Values estimated by a neural network:

| Compound | Symmetry | Theory | Result |
|---|---|---|---|
| ordered Ba0.5Sr0.5AgZn | P-3m1, #164 | ML-r2SCAN | interband ε2 at 0.5 eV 53 |
| Cs4CuReO6 | Amm2, #38 | ML-r2SCAN+U | energetic preference for ferromagnetism over the lowest-lying alternative ordering -2 meV per magnetic atom |
| LaInAl11 | C2/m, #12 | ML-r2SCAN | interband ε2 at 1.5 eV 48.5 |
| ordered Cs1.5Rb0.5TlBr3 | C2/m, #12 | ML-r2SCAN+rVV10 | largest gap in the phonon spectrum 5 cm-1 |
| Ca4Ag | I41/amd, #141 | ML-r2SCAN | universal anisotropy factor AU 0.83 |
| Na5CuOF6 | P21/c, #14 | ML-r2SCAN shifted to the HSE06 gap | static refractive index n(0) 1.534 |
| TaCN3 | Pnma, #62 | ML-r2SCAN | max. phonon frequency 2190 cm-1 |
| LaCu3Pd2 | P4mm, #99 | ML-r2SCAN | maximum plasma frequency 3.91 eV |
| ordered YMg1.5Zn0.5S4 | I-43m, #217 | ML-r2SCAN shifted to the HSE06 gap | predicted excess of the optical onset over the energy gap 0.167 eV |
| PbFCl-type LaSF | - | ML-r2SCAN | constant-volume specific heat capacity at 298 K 0.366 J/(g K) |
| Rb2Y6Ti9Si22 | P4/mbm, #127 | ML-r2SCAN | reflectance (λ = 450 nm) 45.2 % |
| Fm-3m GdSb(100) on R-3c Al2O3(01-12), fit 2 | - | ML-r2SCAN+rVV10 | interfacial dipole energy 0.56 eV |